| Compound | Method | Remark | Work of separation [J/m²] |
|---|---|---|---|
| tetragonal SnO₂(110)/cubic SrF₂(111) stack | ML-r2SCAN+rVV10 | this method failed a lab check | 1.06 |
| β-W(110)/tetragonal BaAl₂Te₄(100) stack | ML-r2SCAN+rVV10 | this method failed a lab check | 1.91 |